Predictions of a model fitted to DFT (not calculations).

Mg4Zr7Al6InPd2 (space group No. 99) by ML-DFT-r2SCAN => free-carrier plasma frequency 2.94 eV
Bi9Sb4As3 (space group No. 160) by ML-r2SCAN+rVV10 => free-carrier plasma frequency 1.71 eV
Li2Cu (space group P6/mmm) by ML-DFT-r2SCAN => free-carrier plasma frequency 6.68 eV
Tb6Br7 (space group No. 12) by ML-r2SCAN+rVV10 => free-carrier plasma frequency 1.38 eV
Y2CuSi3 (space group P6/mmm) by ML-DFT-r2SCAN => free-carrier plasma frequency 3.46 eV
Au3ZnPd (space group No. 11) by ML-DFT-r2SCAN => free-carrier plasma frequency 6.46 eV
Mg4Zn3Ag24Hg2 (space group Cm) by ML-DFT-r2SCAN => free-carrier plasma frequency 6.65 eV
SrYPdPt (space group No. 119) by ML-DFT-r2SCAN => free-carrier plasma frequency 4.47 eV
Er3Mn3Pd8Rh2 (space group No. 5) by ML-DFT-r2SCAN => free-carrier plasma frequency 2.61 eV
La2Rh5Ge2 (space group Pmm2) by ML-DFT-r2SCAN => free-carrier plasma frequency 2.71 eV
MnCu2Al3 (space group No. 123) by ML-DFT-r2SCAN => free-carrier plasma frequency 5.00 eV
LiCa3Ni (space group No. 11) by ML-DFT-r2SCAN => free-carrier plasma frequency 3.02 eV